Estimated by a model fitted to DFT

ZnCN₂(110) (I4̄2d)/CuGaS₂(101) (I4̄2d)
functional: ML-predicted r2SCAN+rVV10
ideal work of separation (W_sep): 1.31 J/m^2

Zr₂Se(100) (Pnnm)/ScB₂(112̄0) (P6/mmm)
functional: ML-predicted r2SCAN+rVV10
ideal work of separation (W_sep): 2.42 J/m^2

NbGa₃(001) (I4/mmm)/Ta₂Te₃(201̄) (C2/m)
functional: ML-predicted r2SCAN+rVV10
ideal work of separation (W_sep): 0.73 J/m^2

Fd-3m ZnGa2O4(100) on Fm-3m RbH(100)
functional: ML-predicted r2SCAN+rVV10
ideal work of separation (W_sep): 1.41 J/m^2

ThNi₂(101̄0) (P6/mmm)/Pb(111) (Fm3̄m)
functional: ML-predicted r2SCAN+rVV10
ideal work of separation (W_sep): 2.43 J/m^2

TaN(101̄0) (P6̄m2)/KHoS₂(101̄1) (R3̄m)
functional: ML-predicted r2SCAN+rVV10
remark: this method failed a lab check: work of separation
ideal work of separation (W_sep): 0.44 J/m^2

Pd₅B₂(100) (C2/c)/RuB₂(110) (Pmmn)
functional: ML-predicted r2SCAN+rVV10
ideal work of separation (W_sep): 3.5 J/m^2

ThRh₃(111) (Pm3̄m)/HoHg(110) (Pm3̄m)
functional: ML-predicted r2SCAN+rVV10
ideal work of separation (W_sep): 3.12 J/m^2

Nb(110) (Im3̄m)/NdPdBi(110) (F4̄3m)
functional: ML-predicted r2SCAN+rVV10
remark: this method failed a lab check: work of separation
ideal work of separation (W_sep): 2.75 J/m^2

TiAlN₂(001) (P4/mmm) [rock salt (100)]/CoSn₂(101) (I4/mcm)
functional: ML-predicted r2SCAN+rVV10
ideal work of separation (W_sep): 1.61 J/m^2

TaP(001) (I4₁md)/Hf₅Si₃(0001) (P6₃/mcm)
functional: ML-predicted r2SCAN+rVV10
ideal work of separation (W_sep): 4.28 J/m^2

Zr₅Te₆(101̄1) (P3̄m1)/ZnCl₂(010) (Pna2₁)
functional: ML-predicted r2SCAN+rVV10
remark: this method failed a lab check: work of separation
ideal work of separation (W_sep): 0.66 J/m^2

Al(110) (Fm3̄m)/CoCr₂O₄(110) (Fd3̄m)
functional: ML-predicted r2SCAN+rVV10
remark: this method failed a lab check: work of separation
ideal work of separation (W_sep): 2.68 J/m^2

P-3m1 SiTe2(01-11) on R-3m Bi4Se3(0001)
functional: ML-predicted r2SCAN+rVV10
ideal work of separation (W_sep): 0.26 J/m^2

MoC(101̄1) (P6̄m2)/MgGeO₃(110) (C2/c)
functional: ML-predicted r2SCAN+rVV10
remark: this method failed a lab check: work of separation
ideal work of separation (W_sep): 1.11 J/m^2

PtSb(101̄0) (P6₃/mmc)/AgInS₂(110) (I4̄2d)
functional: ML-predicted r2SCAN+rVV10
remark: this method failed a lab check: work of separation
ideal work of separation (W_sep): 0.96 J/m^2

P-3m1 CaZn2As2(10-11) on R-3m NaYS2(10-14)
functional: ML-predicted r2SCAN+rVV10
ideal work of separation (W_sep): 0.86 J/m^2

Pnma PdSi(011) on P4/mbm YB4(100)
functional: ML-predicted r2SCAN+rVV10
ideal work of separation (W_sep): 2.56 J/m^2

Li(110) on a B-ended ZrB₂(0001) substrate
functional: ML-predicted r2SCAN+rVV10
remark: this method has passed no lab check, and failed one on pairs that react
separation work: 4.38 J/m^2

Au(111) (Fm3̄m)/Hf(0001) (P6₃/mmc)
functional: ML-predicted r2SCAN+rVV10
ideal work of separation (W_sep): 3.92 J/m^2

InSe(0001) (P6₃/mmc)/MgI₂(0001) (P3̄m1)
functional: ML-predicted r2SCAN+rVV10
ideal work of separation (W_sep): 0.22 J/m^2

Fm-3m Ag(111) on I-42m Ag2BaGeS4(110)
functional: ML-predicted r2SCAN+rVV10
remark: this method failed a lab check: work of separation
ideal work of separation (W_sep): 1.04 J/m^2

SnO₂(110) (P4₂/mnm)/Ga₂AsP(100) (P4̄m2) [zincblende (110)]
functional: ML-predicted r2SCAN+rVV10
ideal work of separation (W_sep): 1.44 J/m^2

InVO₄(010) (Cmcm)/HfSiO₄(100) (I4₁/amd)
functional: ML-predicted r2SCAN+rVV10
ideal work of separation (W_sep): 2.34 J/m^2

Bi₃Se₄(0001) (R3̄m)/Ag₂ZnSiS₄(010) (Pc)
functional: ML-predicted r2SCAN+rVV10
remark: this method failed a lab check: work of separation
ideal work of separation (W_sep): 0.29 J/m^2

Hf(101̄1) (P6₃/mmc)/TaP(101) (I4₁md)
functional: ML-predicted r2SCAN+rVV10
ideal work of separation (W_sep): 5.15 J/m^2

ZrTe₅(010) (Cmcm)/Pt(110) (Fm3̄m)
functional: ML-predicted r2SCAN+rVV10
ideal work of separation (W_sep): 1.82 J/m^2

Ca(111) on a NbO(110) substrate
functional: ML-predicted r2SCAN+rVV10
remark: this method has passed no lab check, and failed one on pairs that react
separation work: 2.38 J/m^2

SrMg(100) (Pm3̄m)/CaCl₂(100) (Pnnm)
functional: ML-predicted r2SCAN+rVV10
remark: this method failed a lab check: work of separation
ideal work of separation (W_sep): 0.38 J/m^2

Ni(111) on a N-ended tungsten carbide-structured TaN(0001) substrate
functional: ML-predicted r2SCAN+rVV10
remark: this method has passed no lab check, and failed one on pairs that react
separation work: 3.66 J/m^2

FeAl₃Si₂(001) (Pbcn)/TiAlN₂(110) (P4/mmm) [rock salt (100)]
functional: ML-predicted r2SCAN+rVV10
ideal work of separation (W_sep): 2.29 J/m^2

AlTi₄N₃(0001) (P6₃/mmc)/TaN(101̄1) (P6̄m2)
functional: ML-predicted r2SCAN+rVV10
ideal work of separation (W_sep): 4.39 J/m^2